# Neural-network predictions (not simulated directly)

Q: What does ML-r²SCAN+U give for Gd2Mo2O7 (space group No. 88)?
A: The average electron effective mass is 1.5 m_e.

Q: What does ML-r²SCAN+rVV10 give for CsSbCl4 (space group No. 15)?
A: The average electron effective mass is 1.8 m_e.

Task: estimate the ML-r²SCAN+rVV10 result for Ga(ClO4)2·6H2O (space group P-3m1).
Answer: average electron effective mass 1.2 m_e

Task: estimate the ML-r²SCAN+rVV10 result for bismuth thiochloride (space group No. 11).
Answer: average electron effective mass 0.4 m_e

Task: estimate the ML-r²SCAN+U+rVV10 result for K3Mn2Ni3Br13 (space group P63/mmc).
Answer: average electron effective mass 8 m_e

Task: estimate the ML-r²SCAN result for KLiF2 (space group No. 46).
Answer: average electron effective mass 0.6 m_e

Q: What does ML-r²SCAN+rVV10 give for CaLa2S4 (space group Fd-3m)?
A: The average electron effective mass is 0.8 m_e.

Q: What does ML-r²SCAN give for K2As2O7 (space group No. 12)?
A: The average electron effective mass is 1.5 m_e.

Task: estimate the ML-r²SCAN+rVV10 result for K2CeNpTe4 (space group No. 10).
Answer: average electron effective mass 14 m_e

Q: What does ML-r²SCAN+rVV10 give for Cs5LiBi2 (space group No. 194)?
A: The average electron effective mass is 0.18 m_e.

Task: estimate the ML-r²SCAN+rVV10 result for C5H5N6SrO (space group No. 14).
Answer: average electron effective mass 8 m_e

Task: estimate the ML-r²SCAN result for SrV4Ga2Ag2O15 (space group No. 12).
Answer: average electron effective mass 6 m_e

Q: What does ML-r²SCAN+rVV10 give for K3Nb2I9 (space group No. 194)?
A: The average electron effective mass is 4 m_e.

Task: estimate the ML-r²SCAN result for SnTaO3 (space group No. 148).
Answer: average electron effective mass 0.8 m_e

Task: estimate the ML-r²SCAN+U result for LaTi2SiBiO9 (space group No. 2).
Answer: average electron effective mass 5 m_e

Task: estimate the ML-r²SCAN+rVV10 result for C10H24Br3HgN (space group P-1).
Answer: average electron effective mass 1.5 m_e